ML-r²SCAN predicts that YNbSi2 [P2/c] has a ΔHf of -0.78 eV atom⁻¹.
ML-r²SCAN predicts that Hf₃Ni₂Zn₉ [Immm] has an estimated E_gap of 0.00 eV.
ML-r²SCAN gives Ba₂Ti₇O₁₆ [R3̄] a static dielectric constant of 78.
ML-r2SCAN+rVV10 predicts that P21/c TiO2(11-1) on P21/c BaO2H2(10-1) (remark: this method failed a lab check) has a W_sep of 0.98 J/m^2.